trigonal AlZn3Ga2Ge (No. 164) by ML-r2SCAN meta-GGA => predicted band gap 0.00 eV
rhombohedral TaAsS (No. 166) by ML-r2SCAN+rVV10 => shear modulus 26.3 GPa
orthorhombic Gd4AlN2 (No. 62) by ML-r2SCAN meta-GGA => phonon-limited resistivity at 300 K 99 μΩ cm
trigonal BaCu2GeS4 (No. 152), sulfur-site nitrogen (NS) by an ML model of the study of a defect (r2SCAN, against HSE06's band edges) (remark: further charges may be stable) => defect's formation energy in mid-gap, under the growth that favours it 2.40 eV
triclinic CrGe11O25 (No. 1), neutral vacancy on the oxygen sublattice (VO), O-rich by ML-r2SCAN meta-GGA => defect formation energy 1.87 eV
amorphous As28S48Se14Si10 by ML-r2SCAN with HSE06's shift (remark: a learned potential made the glass; this method failed a lab check) => predicted Tauc gap 2.07 eV
orthorhombic K2Zn2Be2C3O11 (No. 74) by ML-r2SCAN meta-GGA => static permittivity 6.8
orthorhombic C12H12GdKO12 (No. 20) by ML-r2SCAN+rVV10 => hole mass 3.6 m_e
cubic Sc4MgNi3 (No. 229) by ML-r2SCAN meta-GGA => bulk modulus 91 GPa
cubic NiSe2 (nickel diselenide) (No. 205), (111) face by ML-r2SCAN meta-GGA => surface energy 0.69 J/m2
tetragonal Ag2MgIn4Te4Se4 (No. 111) by ML-r2SCAN meta-GGA => mean lattice thermal conductivity with one isotope of each element at 300 K by the Boltzmann equation in r2SCAN 1.46 W/(m K)
In0.75Ga0.25As/In0.25Ga0.75Sb on InAs(001) by ML-HSE06 + SOC (remark: this method failed a lab check) => electron barrier from the first layer into the second 0.80 eV